inverse trirutile Mn2TeO6 in P42/mnm / ML-r2SCAN+U shifted to the HSE06 gap / RI at 589 nm (polarization ⊥ c) 2.53
WCs2SBr5 in I4mm / ML-r2SCAN+U+rVV10 shifted to the HSE06 gap / RI at 589 nm (polarization ⊥ c) 2.29
MnMgS2 in R3m / ML-r2SCAN+rVV10 shifted to the HSE06 gap / RI at 589 nm (polarization ⊥ c) 2.19
InCsF4 in I4/mcm / ML-r2SCAN shifted to the HSE06 gap / RI at 589 nm (polarization ⊥ c) 1.48
Al3Sn2Ag3Te8 in P-4 / ML-r2SCAN+rVV10 shifted to the HSE06 gap / RI at 589 nm (polarization ⊥ c) 3.78
Ti12SrBa2O27 in I4/mcm / ML-r2SCAN shifted to the HSE06 gap / RI at 589 nm (polarization ⊥ c) 2.26
AlBiTeBr4 in I-4 / ML-r2SCAN+rVV10 shifted to the HSE06 gap / RI at 589 nm (polarization ⊥ c) 2.49
Mo2CeLiO8 in I-4 / ML-r2SCAN+U shifted to the HSE06 gap / RI at 589 nm (polarization ⊥ c) 2.16
Zr2Fe2Ca3GeO12 in I41/acd / ML-r2SCAN+U shifted to the HSE06 gap / RI at 589 nm (polarization ⊥ c) 1.95
KGaS2 (potassium gallium disulfide) in P-3m1 / ML-r2SCAN shifted to the HSE06 gap / RI at 589 nm (polarization ⊥ c) 2.20
RbSb4F13 in I-4 / ML-r2SCAN shifted to the HSE06 gap / RI at 589 nm (polarization ⊥ c) 1.67
Mg2OsC6N6 in P-31m / ML-r2SCAN shifted to the HSE06 gap / RI at 589 nm (polarization ⊥ c) 1.84
CdTl3Na3Cl8 in R-3m / ML-r2SCAN+rVV10 shifted to the HSE06 gap / RI at 589 nm (polarization ⊥ c) 1.88
Na2ZrF6 (disodium hexafluorozirconate) in R-3 / ML-r2SCAN+rVV10 shifted to the HSE06 gap / RI at 589 nm (polarization ⊥ c) 1.46
SrLaSi4N7 in P63mc / ML-r2SCAN shifted to the HSE06 gap / RI at 589 nm (polarization ⊥ c) 2.19
CH14CuN11O7 in I41md / ML-r2SCAN+rVV10 shifted to the HSE06 gap / RI at 589 nm (polarization ⊥ c) 1.77
kesterite SnZnNa2S4 / ML-r2SCAN+rVV10 shifted to the HSE06 gap / RI at 589 nm (polarization ⊥ c) 2.25
VLiH2F4 in I4/mmm / ML-r2SCAN+rVV10 shifted to the HSE06 gap / RI at 589 nm (polarization ⊥ c) 1.50
Zn2Na4K2O5 in P42/mnm / ML-r2SCAN+U shifted to the HSE06 gap / RI at 589 nm (polarization ⊥ c) 1.78
Cd6Mg3CaBa2Br24 in R-3m / ML-r2SCAN+rVV10 shifted to the HSE06 gap / RI at 589 nm (polarization ⊥ c) 1.94
CuCoBr4 in I-4 / ML-r2SCAN+U+rVV10 shifted to the HSE06 gap / RI at 589 nm (polarization ⊥ c) 2.30
RbBa3NbO6 in R-3c / ML-r2SCAN shifted to the HSE06 gap / RI at 589 nm (polarization ⊥ c) 2.02
Ni2VCaBa5F19 in P-3m1 / ML-r2SCAN+U shifted to the HSE06 gap / RI at 589 nm (polarization ⊥ c) 1.56
Mg5S4Se in P3m1 / ML-r2SCAN+rVV10 shifted to the HSE06 gap / RI at 589 nm (polarization ⊥ c) 2.06
YScN2 in R-3m / ML-r2SCAN shifted to the HSE06 gap / RI at 589 nm (polarization ⊥ c) 3.42
CrSc3Li4O8 in R-3m / ML-r2SCAN+U shifted to the HSE06 gap / RI at 589 nm (polarization ⊥ c) 1.97
CdGeP2 (cadmium germanium diphosphide) in I-42d / ML-r2SCAN+rVV10 shifted to the HSE06 gap / RI at 589 nm (polarization ⊥ c) 3.78
Pd2GaInTi3O10 in I-4c2 / ML-r2SCAN+U shifted to the HSE06 gap / RI at 589 nm (polarization ⊥ c) 2.64
Ba3YInSe6 in R-3c / ML-r2SCAN+rVV10 shifted to the HSE06 gap / RI at 589 nm (polarization ⊥ c) 2.64
CsSnF3 (cesium trifluorostannate) in R3m / ML-r2SCAN+rVV10 shifted to the HSE06 gap / RI at 589 nm (polarization ⊥ c) 1.74
Y4BaSi3O13 in P63 / ML-r2SCAN shifted to the HSE06 gap / RI at 589 nm (polarization ⊥ c) 1.84
In2PbCaBr6 in R-3 / ML-r2SCAN+rVV10 shifted to the HSE06 gap / RI at 589 nm (polarization ⊥ c) 2.21